Estimated by a model fitted to DFT

fluorite-type calcium fluoride, Ge_i diffusion, q = +4 | ML-predicted HSE | migration barrier: 2.38 eV
α-quartz silica (P3221), Li interstitial paired with O-site C | ML-predicted HSE (remark: shallow levels aren't counted) | (0/-) thermodynamic transition level below the conduction band edge: 3.43 eV
2H-tungsten diselenide, N interstitial paired with a Li interstitial | estimated HSE | pairing energy (Li_i^• + N_i′ ⇌ (Li_i–N_i)^×, positive if bound): 0.98 eV
wurtzite AlN (P63mc), Mo on Al's site next to interstitial Li | surrogate HSE | pairing energy (Mo_Al′ + Li_i^• ⇌ (Mo_Al–Li_i)^×, positive if bound): 1.26 eV
bixbyite scandium oxide, Ta_i diffusion, q = +3 | ML-estimated HSE | migration barrier: 2.28 eV
sphalerite zinc telluride, Cu interstitial paired with Zn-site Sn | surrogate HSE | pairing energy (E_F at the VBM, positive if bound): -0.6 eV
CuAu-I ordered In0.5Ga0.5As (P-4m2), Cr interstitial paired with a Cl interstitial, compositionally ordered alloy | ML-estimated HSE (remark: shallow levels aren't counted) | (+/0) thermodynamic transition level above the valence band edge: 0.47 eV
α-alumina (R-3c), C interstitial paired with Al-site Ge | ML-predicted HSE | pairing energy (neutral pair from neutral constituents, positive if bound): 2 eV
c-indium oxide, In-site Nb paired with O-site F | estimated HSE | pairing energy (neutral pair from neutral constituents, positive if bound): -0.78 eV
cubic diamond (carbon), substitutional Br impurity paired with a substitutional B impurity | surrogate HSE (remark: shallow levels aren't counted) | (2+/+) thermodynamic transition level above the valence band edge: 1.9 eV
cubic yttrium oxide (Ia-3), Mn interstitial paired with Y-site Ge | surrogate HSE | pairing energy (Ge_Y′′ + Mn_i′ ⇌ (Ge_Y–Mn_i)′′′, positive if bound): 1.09 eV
monoclinic HfO2 (P21/c), Ca on Hf's site next to interstitial vanadium (V, which isn't a vacancy) | ML-predicted HSE (remark: shallow levels aren't counted) | (+/0) thermodynamic transition level above the valence band edge: 3 eV
4H-silicon carbide (P63mc), Fe interstitial paired with C-site Au | estimated HSE | pairing energy (neutral pair from neutral constituents, positive if bound): 2.21 eV
c-boron nitride, vacant N site paired with B-site W | ML-HSE | pairing energy (E_F at the CBM, positive if bound): 5.77 eV
tungstenite (tungsten disulfide) (P63/mmc), W-site Sn paired with S-site N | ML-estimated HSE | pairing energy (N_S′ + Sn_W′′ ⇌ (N_S–Sn_W)′′′, positive if bound): -0.96 eV
m-zirconia, Fe interstitial paired with Zr-site Nb | ML-HSE (remark: shallow levels aren't counted) | (3+/2+) thermodynamic transition level above the valence band edge: 2.16 eV
β-Ga2O3 (C2/m), interstitial Cr next to interstitial vanadium (V, which isn't a vacancy) | ML-HSE | pairing energy (neutral pair from neutral constituents, positive if bound): 0.85 eV
Ge (Fd-3m), Si migration by the interstitial mechanism, diamond-cubic, charge 0 | surrogate HSE | migration barrier: 0.68 eV
c-silicon, Fe interstitial paired with a substitutional Pd impurity | ML-predicted HSE | pairing energy (E_F at midgap, positive if bound): 0.82 eV
cubic cadmium telluride, Cd-site Na paired with Cd-site Be | ML-HSE | pairing energy (Be_Cd^× + Na_Cd′ ⇌ (Be_Cd–Na_Cd)′, positive if bound): 0.13 eV
cubic aluminum arsenide, vanadium interstitial paired with a Li interstitial | ML-HSE | pairing energy (E_F at the VBM, positive if bound): -0.56 eV
anatase titanium dioxide (I41/amd), Ti-site In paired with O-site C | surrogate HSE | pairing energy (C_O^•• + In_Ti′ ⇌ (C_O–In_Ti)^•, positive if bound): 0.47 eV
monoclinic IGZO (P2/m), Ga-site Sn paired with In-site Si, compositionally ordered alloy | estimated HSE | pairing energy (E_F at the CBM, positive if bound): -0.22 eV
alpha-gallium nitride, N-site Si paired with Ga-site Al | ML-predicted HSE (remark: shallow levels aren't counted) | (5+/3+) thermodynamic transition level below the conduction band edge: 3.03 eV
rock-salt magnesium oxide, Mg-site Lu paired with Mg-site Al | ML-predicted HSE | pairing energy (Al_Mg^• + Lu_Mg^× ⇌ (Al_Mg–Lu_Mg)^•, positive if bound): 0.08 eV
GeO2 (P42/mnm), Pt migration by the interstitial mechanism, rutile, charge 0 | surrogate r²SCAN | migration barrier: 0.8 eV
wurtzite zinc oxide, Mo_i diffusion, q = +2 | ML-r²SCAN | migration barrier: 1 eV
TiSi2 (Fddd), F migration by the vacancy mechanism, C54, on Si's site, paired with a vacancy of Si | surrogate r²SCAN | migration barrier: 1.17 eV
zinc-blende gallium phosphide, Ga-vacancy-assisted migration of Ga-site Mn, q = -4 | ML-predicted r²SCAN | migration barrier: 2.07 eV
sphalerite (zinc sulfide), S-site Se paired with Zn-site Na | ML-predicted HSE (remark: shallow levels aren't counted) | acceptor ionization energy (0/-): 0.91 eV
monoclinic ordered Hf0.5Zr0.5O2 (Pc), O self-interstitial paired with Zr-site Ga, compositionally ordered alloy | ML-estimated HSE (remark: shallow levels aren't counted) | (-/3-) thermodynamic transition level above the valence band edge: 2.46 eV
alpha-SnO (P4/nmm), Ga on Sn's site next to Zr on Sn's site | surrogate HSE (remark: shallow levels aren't counted) | (+/0) thermodynamic transition level above the valence band edge: 0.15 eV